Estimates from a network trained on simulations for possibly hypothetical materials (not calculations)

We ran ML-r2SCAN with HSE06's shift on amorphous Hf50Si26Ni24 oxide (remark: a learned potential made the glass; this method failed a lab check) and found that its estimated Tauc gap is 5.12 eV. We ran ML-DFT-r2SCAN on Ca3Al2F12 in Ia-3d and found that its hole mass is 16.6 m_e.